Learned estimates of DFT results for real and hypothetical materials (not simulated directly)

ML-r2SCAN with HSE06 band edges run on Cs2CoVS4 in Fddd, V vacancy, in the growth that favours it most (remark: further charges may be stable) finished: E_form (EF at midgap) = 1.48 eV
an ML model of the study of adsorption in HSE06 (starting from r2SCAN's structures) run on (011) Ba1 O6 Sr1 Ta1 Y1 surface in Pc finished: OH adsorption energy (HSE06) = 0.55 eV
ML-r2SCAN with HSE06's shift run on Te-Sb-Sn glass (6 at.% Sb and 5 at.% Sn, balance Te) (remark: a learned potential made the glass; this method failed a lab check) finished: estimated Tauc band gap = 0.37 eV
ML-r2SCAN with HSE06 band edges run on tungsten mononitride contact on aluminum nitride (000-1) (remark: this method failed a lab check) finished: electron Schottky barrier = 2.77 eV
ML-HSEsol run on Au1 Ga1 S2 in R-3c finished: static dielectric constant ε0 = 10.6
ML-r²SCAN run on Al2TcCl6 in Fm-3m, (210) surface finished: surface energy = 0.03 J/m2
ML-r²SCAN run on (100) Pd1 S1 Sb1 surface in P213 finished: energy of adsorption of CH3 (r²SCAN meta-GGA) = 0.67 eV
ML-HSE06 + SOC run on interface of InxGa1−xAs (x = 0.5) with In0.6875Ga0.3125As0.5P0.5 grown on InP(110) (remark: this method failed a lab check) finished: valence band offset Ev(In0.5Ga0.5As) − Ev(In0.6875Ga0.3125As0.5P0.5) = 0.19 eV
ML-r2SCAN+rVV10 run on titanium nitride (100) grown on RbHoS2 (0001) (remark: this method failed a lab check) finished: work of separation = 0.21 J/m2
ML-r2SCAN+rVV10 with HSE06 band edges run on vanadium (110) in contact with lanthanum oxyorthosilicate (−101) finished: electron Schottky barrier = 1.86 eV
ML-r²SCAN run on Co7Ru in Fm-3m finished: E_f = 0.10 eV per atom
ML-r²SCAN run on CaHf2N3 in Immm, (114) surface finished: surface energy = 1.41 J/m2